Surrogate-model predictions

Formula, Theory, Remark, Interfacial work of separation [J/m2]
orthorhombic Zn2SnO4(010) [spinel (110)] with an orthorhombic LaYO3(001) overlayer, surrogate r²SCAN+rVV10, -, 2.27
tetragonal Pt3Ge(101) with a cubic Pt(100) overlayer, surrogate r²SCAN+rVV10, -, 3.74
Fm-3m Au(100) on I-42d SiO2(100), surrogate r²SCAN+rVV10, this method failed a lab check: work of separation, 1.4
tetragonal SrWO4(101) with a trigonal PdTe2(0001) overlayer, surrogate r²SCAN+rVV10, this method failed a lab check: work of separation, 0.32
cubic Co2FeAl(110) with a cubic TaC(100) overlayer, surrogate r²SCAN+rVV10, -, 2.73
Re(0001) bonded to Si-terminated CoSi(111) (FeSi type), surrogate r²SCAN+rVV10, "this method has passed no lab check, and failed one on pairs that react", 4.32
V(110) on SrMoO4(001) (scheelite structure), surrogate r²SCAN+rVV10, this method failed a lab check: a work of adhesion's change between two substrates, 2.7
cubic V(100) with an orthorhombic TaNi3(100) overlayer, surrogate r²SCAN+rVV10, -, 4.37
I4/mcm Zr2Si(001) on Pa-3 MgSe2(100), surrogate r²SCAN+rVV10, this method failed a lab check: work of separation, 3.47
cubic ThRh3(100) with a hexagonal HfB2(10-11) overlayer, surrogate r²SCAN+rVV10, -, 5.22
Pd(111) bonded to ZrSi(210) (FeB type), surrogate r²SCAN+rVV10, "this method has passed no lab check, and failed one on pairs that react", 3.96
tetragonal NdOCl(001) with a hexagonal CuScO2(11-20) overlayer, surrogate r²SCAN+rVV10, -, 0.55
hexagonal Ru(10-11) with a cubic ScSe(100) overlayer, surrogate r²SCAN+rVV10, -, 2.61
hexagonal Ti(10-11) with a cubic TbAs(100) overlayer, surrogate r²SCAN+rVV10, -, 2.59
Pb(111) bonded to Si-terminated V3Si(111) (A15 type), surrogate r²SCAN+rVV10, "this method has passed no lab check, and failed one on pairs that react", 1.91
tetragonal CuInTe2(110) with a rhombohedral GaF3(10-14) overlayer, surrogate r²SCAN+rVV10, -, 0.6
Ba(110) on ZnAl2O4(001) (spinel structure), surrogate r²SCAN+rVV10, this method failed a lab check: a work of adhesion's change between two substrates, 1.46
trigonal GeO2(10-10) with an orthorhombic NiSb2(010) overlayer, surrogate r²SCAN+rVV10, this method failed a lab check: work of separation, 1.37
Fm-3m Rh(100) on Fd-3m Si(100), surrogate r²SCAN+rVV10, this method failed a lab check: work of separation, 5.72
rhombohedral Ba2NF(0001) with a cubic Si(111) overlayer, surrogate r²SCAN+rVV10, -, 1.51
cubic MgO(100) with a tetragonal Ta2Se(001) overlayer, surrogate r²SCAN+rVV10, this method failed a lab check: work of separation, 0.42
La(001) bonded to LaAlO3(10−10) (rhombohedral perovskite type), surrogate r²SCAN+rVV10, this method failed a lab check: a work of adhesion's change between two substrates, 1.31
Fe(110) bonded to Mg-terminated MgB2(0001) (aluminium diboride type), surrogate r²SCAN+rVV10, "this method has passed no lab check, and failed one on pairs that react", 3.11
rhombohedral RbHoSe2(11-20) with a cubic NdS(100) overlayer, surrogate r²SCAN+rVV10, this method failed a lab check: work of separation, 0.76
orthorhombic CaBr2(100) with an orthorhombic BaH2(001) overlayer, surrogate r²SCAN+rVV10, -, 0.54
Pnma NaMgF3(101) on Pbcn Rh2O3(100), surrogate r²SCAN+rVV10, -, 1.68
P63/mmc Ru(10-10) on R-3m RbLuSe2(11-20), surrogate r²SCAN+rVV10, this method failed a lab check: work of separation, 1.51
C2/m BiSe2(100) on Pn-3m Cu2O(110), surrogate r²SCAN+rVV10, -, 1.3
hexagonal BaAg5(11-21) with a tetragonal Pd4Se(100) overlayer, surrogate r²SCAN+rVV10, -, 2.92
Pmmn RuB2(100) on I-42m V3S(101), surrogate r²SCAN+rVV10, -, 3.7
monoclinic TaAs2(20-1) with a cubic Pb(111) overlayer, surrogate r²SCAN+rVV10, -, 1.32
tetragonal AgAlTe2(110) with a cubic V(110) overlayer, surrogate r²SCAN+rVV10, this method failed a lab check: work of separation, 2.15